Learned estimates of DFT results for possibly hypothetical materials

Compound; Symmetry; Theory; Energy of formation [eV/atom]
K₅InMo₄O₁₆; C2/m; ML-DFT (r2SCAN); -2.2